Estimated by a model fitted to DFT

pentaniobium trisilicide (101) (I4/mcm)/tantalum diantimonide (001) (C2/m) junction by ML-r²SCAN+rVV10 → work of separation per unit area 3.94 J/m²
Fm-3m ThN(100) on I4/mmm In(001) by ML-r²SCAN+rVV10 → work of separation per unit area 1.49 J/m²
ruthenium(10-10) (P63/mmc)/YGe(111) (Cmcm) junction by ML-r²SCAN+rVV10 → work of separation per unit area 3.64 J/m²
calcium selenide (100) (Fm-3m)/strontium oxide (100) (Fm-3m) junction by ML-r²SCAN+rVV10 → work of separation per unit area 0.5 J/m²
Ru2Si(010) (Pnma)/dysprosium oxide (110) (Ia-3) junction by ML-r²SCAN+rVV10 (remark: this method failed a lab check: work of separation) → work of separation per unit area 1.6 J/m²
molybdenum dioxide (101) (P42/mnm)/niobium gallium carbide (0001) (P63/mmc) junction by ML-r²SCAN+rVV10 → work of separation per unit area 4.08 J/m²
Cd(0001) on O-ended PdCoO2(0001) (delafossite structure) by ML-r²SCAN+rVV10 (remark: this method has passed no lab check, and failed one on pairs that react) → interface separation energy 2.5 J/m²
tungsten(100) (Pm-3n)/boron subphosphide (0001) (R-3m) junction by ML-r²SCAN+rVV10 (remark: this method failed a lab check: work of separation) → work of separation per unit area 4.61 J/m²
bismuth(01-12) (R-3m)/titanium(10-10) (P63/mmc) junction by ML-r²SCAN+rVV10 → work of separation per unit area 2.41 J/m²
vanadium nitride (100) (Fm-3m)/Zr3Al3C5(0001) (P63/mmc) junction by ML-r²SCAN+rVV10 → work of separation per unit area 2.21 J/m²
nickel diantimonide (010) (Pnnm)/LaNi2(100) (Fd-3m) junction by ML-r²SCAN+rVV10 → work of separation per unit area 2.78 J/m²
P4/mmm FePt(001) on Pnnm RuAs2(101) by ML-r²SCAN+rVV10 (remark: this method failed a lab check: work of separation) → work of separation per unit area 3.45 J/m²
palladium(100) (Fm-3m)/silver(110) (Fm-3m) junction by ML-r²SCAN+rVV10 → work of separation per unit area 3.06 J/m²
cobalt aluminide (110)–tantalum pentoxide (110) interface by ML-r²SCAN+rVV10 (remark: this method failed a lab check: a work of adhesion's change between two substrates) → interface separation energy 1.34 J/m²
lead sulfide (111) (Fm-3m)/magnesium fluoride (101) (P42/mnm) junction by ML-r²SCAN+rVV10 → work of separation per unit area 0.23 J/m²
lithium(110)–MoN-ended molybdenum mononitride (11−20) interface by ML-r²SCAN+rVV10 (remark: this method has passed no lab check, and failed one on pairs that react) → interface separation energy 2.4 J/m²
LiPd(0001) (P-6m2)/Ru2Si(100) (Pnma) junction by ML-r²SCAN+rVV10 → work of separation per unit area 3.31 J/m²
chromium aluminum carbide (0001) (P63/mmc)/tantalum dioxide (100) (P42/mnm) junction by ML-r²SCAN+rVV10 → work of separation per unit area 2.93 J/m²
YNiBi(110) (F-43m)/lithium bromide (100) (Fm-3m) junction by ML-r²SCAN+rVV10 → work of separation per unit area 0.48 J/m²
copper dialuminide (110) (I4/mcm)/osmium diphosphide (101) (Pnnm) junction by ML-r²SCAN+rVV10 (remark: this method failed a lab check: work of separation) → work of separation per unit area 2.82 J/m²
P42/mnm CrO2(100) on P-3m1 Tm2O2S(01-11) by ML-r²SCAN+rVV10 (remark: this method failed a lab check: work of separation) → work of separation per unit area 1.15 J/m²
aluminum(001)–lanthanum oxide (0001) interface by ML-r²SCAN+rVV10 (remark: this method failed a lab check: a work of adhesion's change between two substrates) → interface separation energy 1.11 J/m²
aluminum diboride (0001) (P6/mmm)/nickel arsenide (10-11) (P63/mmc) junction by ML-r²SCAN+rVV10 → work of separation per unit area 2.74 J/m²
titanium monosilicide (210) (Pnma)/boron nitride (100) (F-43m) junction by ML-r²SCAN+rVV10 (remark: this method failed a lab check: work of separation) → work of separation per unit area 2.6 J/m²
titanium disilicide (001) (Fddd)/magnesium(10-10) (P63/mmc) junction by ML-r²SCAN+rVV10 → work of separation per unit area 1.69 J/m²
CuPd(110)–rock salt-type tantalum nitride (001) interface by ML-r²SCAN+rVV10 (remark: this method has passed no lab check, and failed one on pairs that react) → interface separation energy 3.03 J/m²
lithium(110)–β-silicon nitride-type silicon nitride (0001) interface by ML-r²SCAN+rVV10 (remark: this method failed its lab check) → interface separation energy 2.29 J/m²
Fm-3m HoTe(100) on Imm2 Cu2GeTe3(010) by ML-r²SCAN+rVV10 → work of separation per unit area 0.81 J/m²
terbium arsenide (100) (Fm-3m)/nickel(111) (Fm-3m) junction by ML-r²SCAN+rVV10 → work of separation per unit area 2.58 J/m²
iron monoboride (110) (Pnma)/BaNb4O6(001) (P4/mmm) junction by ML-r²SCAN+rVV10 → work of separation per unit area 1.48 J/m²
sodium(110)–B-ended rhenium diboride (0001) interface by ML-r²SCAN+rVV10 (remark: this method has passed no lab check, and failed one on pairs that react) → interface separation energy 1.52 J/m²
Nb5B6(010) (Cmmm)/KInTe2(211) (I4/mcm) junction by ML-r²SCAN+rVV10 (remark: this method failed a lab check: work of separation) → work of separation per unit area 2.19 J/m²